Estimates for ideal, clean interfaces

Within surrogate r²SCAN+rVV10, I4/m Ti5Te4(100) on P63/mmc Tl(10-11) is found to have a W$_{sep}$ of 0.54 J/m2.
Within surrogate r²SCAN+rVV10, Pm-3m TbZn(100) on Fd-3m LaPt2(100) is found to have a W$_{sep}$ of 3.18 J/m2.
Within surrogate r²SCAN+rVV10, NaTmS$_2$(10-14) on a Sc$_2$Te$_3$(001) substrate is found to have a W$_{sep}$ of 0.56 J/m2.
Within surrogate r²SCAN+rVV10, Fe$_3$O$_4$(100) on a K$_2$Te(110) substrate (remark: this method failed a lab check: work of separation) is found to have a W$_{sep}$ of 0.71 J/m2.
Within surrogate r²SCAN+rVV10, Pm-3m HfIr3(110) on Fm-3m NiSi2(110) is found to have a W$_{sep}$ of 4.97 J/m2.
P4/mmm FePt(101) on P-3m1 PdTe2(0001) was studied in surrogate r²SCAN+rVV10, where its W$_{sep}$ equals 1.81 J/m2.
Sc$_2$S$_3$(001) on a RbTmO$_2$(10-14) substrate was studied in surrogate r²SCAN+rVV10, where its W$_{sep}$ equals 0.83 J/m2.
Within surrogate r²SCAN+rVV10, Pm-3m BaSnO3(100) on Fm-3m PbTe(100) is found to have a W$_{sep}$ of 0.76 J/m2.
V$_2$C(010) on an α-W(111) substrate was studied in surrogate r²SCAN+rVV10, where its W$_{sep}$ equals 5.34 J/m2.
Within surrogate r²SCAN+rVV10, LaTe(100) on a SrMg$_2$N$_2$(0001) substrate (remark: this method failed a lab check: work of separation) is found to have a W$_{sep}$ of 0.87 J/m2.
Within surrogate r²SCAN+rVV10, V$_2$GaC(0001) on a Cs$_2$S(100) substrate (remark: this method failed a lab check: work of separation) is found to have a W$_{sep}$ of 0.55 J/m2.
I4/mmm In(001) on Fd-3m TiW(111) [bcc (111)] was studied in surrogate r²SCAN+rVV10, where its W$_{sep}$ equals 2.77 J/m2.
Within surrogate r²SCAN+rVV10, P63/mmc Mg(0001) on Pnma BaBr2(001) (remark: this method failed a lab check: work of separation) is found to have a W$_{sep}$ of 0.28 J/m2.
Within surrogate r²SCAN+rVV10, Hf$_2$Te(001) on an Er$_2$O$_2$Se(01-11) substrate (remark: this method failed a lab check: work of separation) is found to have a W$_{sep}$ of 1.42 J/m2.
Fd-3m CoCr2O4(100) on Pa-3 RuS2(100) was studied in surrogate r²SCAN+rVV10, where its W$_{sep}$ equals 1.57 J/m2.
Ba$_3$SiO$_5$(001) on a BeSe(100) substrate was studied in surrogate r²SCAN+rVV10, where its W$_{sep}$ equals 1.64 J/m2.
Fm-3m PtSn2(110) on Pm-3m VRh3(110) was studied in surrogate r²SCAN+rVV10, where its W$_{sep}$ equals 3.42 J/m2.
InP(100) on an orthorhombic perovskite BaTiO$_3$(010) substrate was studied in surrogate r²SCAN+rVV10, where its W$_{sep}$ equals 0.84 J/m2.
Within surrogate r²SCAN+rVV10, Pm-3m SrHg(100) on Fm-3m RbF(100) (remark: this method failed a lab check: work of separation) is found to have a W$_{sep}$ of 0.66 J/m2.
Within surrogate r²SCAN+rVV10, TbHg(111) on a CaI$_2$(0001) substrate (remark: this method failed a lab check: work of separation) is found to have a W$_{sep}$ of 0.47 J/m2.
Within surrogate r²SCAN+rVV10, Fm-3m TiC(100) on P4/nmm LaOBr(001) (remark: this method failed a lab check: work of separation) is found to have a W$_{sep}$ of 0.38 J/m2.
Within surrogate r²SCAN+rVV10, TiH$_2$(101) on a HfMo$_2$(111) substrate is found to have a W$_{sep}$ of 4.22 J/m2.
I41/amd Sn(110) on P6/mmm TaB2(10-12) was studied in surrogate r²SCAN+rVV10, where its W$_{sep}$ equals 2.47 J/m2.
Within surrogate r²SCAN+rVV10, Co(0001) on V2O5(001) (shcherbinaite structure) (remark: this method failed a lab check: a work of adhesion's change between two substrates) is found to have a W$_{sep}$ of 1.35 J/m2.